* Ag(111) on SnO2(100) (rutile structure): ML-r2SCAN+rVV10 (remark: this method failed a lab check) ideal work of separation (W_sep) 0.9 J m⁻²
* osmium(0001)/strontium fluoride (110): ML-r2SCAN+rVV10 (remark: this method failed a lab check) ideal work of separation (W_sep) 0.5 J m⁻²
* Zn(0001) on CoSi(110) (FeSi structure): ML-r2SCAN+rVV10 (remark: this method failed a lab check) ideal work of separation (W_sep) 1.7 J m⁻²
* molybdenum(110)/Ru-terminated ruthenium monosilicide (111): ML-r2SCAN+rVV10 (remark: this method failed a lab check) ideal work of separation (W_sep) 4.3 J m⁻²